Within ML-r2SCAN+rVV10, amorphous Sb44Ge6S37As13 (remark: a learned potential made the glass) is found to have a Young's modulus E of 24.8 GPa.